Estimates, from a fitted model

The ML-estimated static dielectric constant characteristic of Rb$_{3}$InGe$_{5}$H$_{2}$O$_{14}$ is 7.1.
"PbTi$_{0.3}$Sn$_{0.7}$O$_{3}$","ML-estimated static relative permittivity","435"
K$_{0.98}$Cs$_{0.02}$I (room temperature) — ML-estimated static dielectric constant: 4.41
Ca$_{0.69}$Pb$_{0.31}$MnO$_{3}$ shows an ML-estimated static dielectric constant of around 27.4.
This thesis concerns FeAs$_{2}$IO$_{7}$, which has an ML-estimated dielectric constant of 14.0.